ML estimates for real and hypothetical materials (not simulated directly)

We ran ML-r2SCAN on tetragonal GePdZr4 in #124 and found that its shear modulus is 41 GPa.

We ran ML-r2SCAN+rVV10 on amorphous Si34Se49Te17 (remark: a learned potential made the glass) and found that its density is 3.5 g/cm³.

When amorphous Si30Se52S18 is calculated with ML-r2SCAN (remark: a learned potential made the glass), the static dielectric constant is 5.4.

When monoclinic AgFePd in #12 is calculated with ML-r2SCAN, the shear modulus is 43 GPa.

When Cu2ZnIrO6 in R3 is calculated with ML-r2SCAN, the plasma frequency is 0.7 eV.

When tetragonal Rh3SnTh2 in #86 is calculated with ML-PBEsol, the bulk modulus is 137 GPa.

We ran ML-r2SCAN+rVV10 on NbRhTe4 (2L) (remark: this method failed a lab check) and found that its work of separation is 0.37 J/m².

When Pd and C on each other's sites in V4Pd2C3 in C2/m (charge: 0) is calculated with ML-r2SCAN, the energy to exchange two nearby atoms is 2.4 eV.